Estimates for ideal, clean interfaces

Calculations on tetragonal Zr2Ni(110) on top of hexagonal Mg(10-10) with surrogate r²SCAN+rVV10 yield a W_sep of 2.3 J/m2. Calculations on cubic CdTe(100) on top of cubic Rb2O(100) with surrogate r²SCAN+rVV10 yield a W_sep of 0.5 J/m2. With surrogate r²SCAN+rVV10, we obtain for P-421c Pd4S(110) on Pm-3m NdHg(110) a W_sep of 3.3 J/m2. With surrogate r²SCAN+rVV10, we obtain for tetragonal TiSb2(110) on top of tetragonal MgF2(100) (remark: this method failed a lab check: work of separation) a W_sep of 0.8 J/m2. With surrogate r²SCAN+rVV10, we obtain for δ-Ni2Si(100) on top of orthorhombic MgTe2O5(010) (remark: this method failed a lab check: work of separation) a W_sep of 1.2 J/m2. Calculations on hexagonal ZnO(10-10) on top of orthorhombic Na2PtO2(011) with surrogate r²SCAN+rVV10 yield a W_sep of 1.7 J/m2. With surrogate r²SCAN+rVV10, we obtain for CsCl-type YbPd(111) on top of cubic CoAl(110) a W_sep of 2.8 J/m2. With surrogate r²SCAN+rVV10, we obtain for β′-TaRu(101) on top of γ-Sr2GeSe4(010) (remark: this method failed a lab check: work of separation) a W_sep of 1.6 J/m2. Calculations on rhombohedral Ni3C(01-12) on top of hexagonal MnSb(10-11) with surrogate r²SCAN+rVV10 yield a W_sep of 3.1 J/m2. With surrogate r²SCAN+rVV10, we obtain for γ′-Cu3Al(100) on top of trigonal Ni2In3(10-10) a W_sep of 2.8 J/m2. Calculations on hexagonal Hf(0001) on top of hexagonal TaB2(10-12) with surrogate r²SCAN+rVV10 yield a W_sep of 4.5 J/m2. Calculations on I41/amd YSi2(001) on P63/mmc Cr2AlC(0001) with surrogate r²SCAN+rVV10 yield a W_sep of 4.1 J/m2.